Crystal & Symmetry & System & Method & Remark & (+1/0) defect level above the top of the valence band [eV] \\
\hline
tungstic oxide (WO₃) & P2₁/m, monoclinic & point defect Coᵢ & ML-r2SCAN+rVV10 with HSE06 band edges & further charges may be stable & 2.98 \\
Ag2CuAsO4 & P1 & Co on Cu's site & ML-r2SCAN with HSE06 band edges & further charges may be stable & 0.95 \\
K₃NbSe₄ & Pnma, orthorhombic & point defect W_Nb & ML-r2SCAN+rVV10 with HSE06 band edges & further charges may be stable & 1.68 \\
Li2Al5Cu3Se10 & I-42d & interstitial Se & ML-DD-RSH-CAM & further charges may be stable & 0.78 \\
Be₇NiO₈ & Cm, monoclinic & point defect F_O & ML-r2SCAN with HSE06 band edges & further charges may be stable & 3.03 \\
KCd(OCN)3 & Pnma & interstitial N & ML-hybrid DFT (HSE06) & further charges may be stable & 1.31 \\
magnesium germanium diarsenide (MgGeAs₂) & I-42d, tetragonal & point defect Al_Mg & ML-hybrid DFT (HSE06) & further charges may be stable & 1.54 \\
Ba₂Se₄SnSr & P2/m, monoclinic & point defect F_Se & ML-r2SCAN+rVV10 with HSE06 band edges & further charges may be stable & 2.00 \\
AgF₆Fr₂Sc & Fm-3m, cubic & point defect Fᵢ & ML-r2SCAN with HSE06 band edges & further charges may be stable & 0.66 \\
LiTa3O8 & C2/c & V on O's site & ML-r2SCAN with HSE06 band edges & further charges may be stable & 3.81 \\
Ag₄Se₅TeZn₃ & Pc, monoclinic & point defect As_Se & ML-hybrid DFT (HSE06) & further charges may be stable & 0.01 \\
SnUO4 & Pbcm & F on O's site & ML-hybrid DFT (HSE06) & further charges may be stable & 1.17 \\
O₈Sr₅Y₂ & Cmcm, orthorhombic & point defect N_O & ML-hybrid DFT (HSE06) & further charges may be stable & 1.13 \\
AgAl₃As₂Se₂ & P-4m2, tetragonal & point defect Sr_Ag & ML-hybrid DFT (HSE06) & further charges may be stable & 2.06 \\
β-N₂SZr₂ & - & point defect Ba_S & ML-hybrid DFT (HSE06) & further charges may be stable & 1.22 \\
Gd2SiS5 & Pbam & Sb on Si's site & ML-r2SCAN with HSE06 band edges & further charges may be stable & 0.74 \\
Mg₆O₈Ti & Fm-3m, cubic & point defect Nb_Ti & ML-hybrid DFT (HSE06) & further charges may be stable & 4.26 \\
Cd₂O₃Zn & Imm2, orthorhombic & point defect N_O & ML-hybrid DFT (HSE06) & further charges may be stable & 0.47 \\
beta-thorium(IV) chloride & - & point defect Liᵢ & ML-DD-RSH-CAM & further charges may be stable & 5.67 \\
InMg₂N₄Sb & Pmn2₁, orthorhombic & point defect Hᵢ & ML-hybrid DFT (HSE06) & further charges may be stable & 2.24 \\
Bi₆Br₃CeEr₃O₁₅Sr & P-1, triclinic & point defect Br_O & ML-r2SCAN with HSE06 band edges & further charges may be stable; 4f levels left out & 2.00 \\
As₃Cs₂ & Fmmm, orthorhombic & point defect V_Cs & ML-r2SCAN with HSE06 band edges & further charges may be stable & 0.01 \\
Ba3Sr3Sb2N2 & P63/mmc & Sb vacancy & ML-r2SCAN+rVV10 with HSE06 band edges & further charges may be stable & 1.33 \\
BaO₃Sr₂ & Immm, orthorhombic & point defect C_O & ML-hybrid DFT (HSE06) & further charges may be stable & 2.05 \\
As₂Mg₂Sr & P-3m1, trigonal & point defect Asᵢ & ML-hybrid DFT (HSE06) & further charges may be stable & 0.95 \\
BaS₅SrY₂ & Pnma, orthorhombic & point defect Sᵢ & ML-r2SCAN+rVV10 with HSE06 band edges & further charges may be stable & 0.45 \\
Al₂As₄Sr₃ & C2/c, monoclinic & point defect Ti_Al & ML-r2SCAN+rVV10 with HSE06 band edges & further charges may be stable & 0.79 \\
LiBaAs & P-6m2 & Mg on Li's site & ML-r2SCAN+rVV10 with HSE06 band edges & further charges may be stable & 1.04 \\
AsGe₂Hg₂P₃ & C2, monoclinic & point defect Gd_Hg & ML-r2SCAN with HSE06 band edges & further charges may be stable; 4f levels left out & 0.47 \\
ZrO2 & C2/m & Mn on Zr's site & ML-r2SCAN with HSE06 band edges & further charges may be stable & 1.29 \\
O₅S₂Tb₂Ti₂ & I4/mmm, tetragonal & point defect Ta_Ti & ML-r2SCAN with HSE06 band edges & further charges may be stable; 4f levels left out & 1.95 \\
molybdenum(IV) sulfide (MoS₂) & R3m, rhombohedral & point defect Ni_Mo & ML-r2SCAN+rVV10 with HSE06 band edges & further charges may be stable & 0.03 \\